Estimates only: a machine-learned model predicted what each named method would give, and no value below is a calculation or measurement. Some random noise has been added.

The entry for a Ba dopant on a Ge site neighboring a F dopant on a Ge site in zinc-blende SiGe (alloy with ordered site occupancy) records the ML-HSE pair binding energy for neutral pair from neutral constituents (> 0 is attractive) as 3.4 eV.
We report the ML-HSE complex binding energy for neutral pair from neutral constituents (isolated defects minus complex) for a complex of substitutional Al and substitutional B in Si as -0.15 eV.
Within the ML-HSE approximation, the capture energy (drop in energy on adding one neutral interstitial to the neutral cluster) for interstitial Al attached to the dopant-decorated vacancy B4V in α-Ge takes the value about 5.13 eV.
Modelling Ba on Si's site next to Ga on Si's site in diamond cubic Si (Fd-3m) with ML-HSE, one finds that the Eb for neutral pair from neutral constituents (isolated defects minus complex) is 0.81 eV.
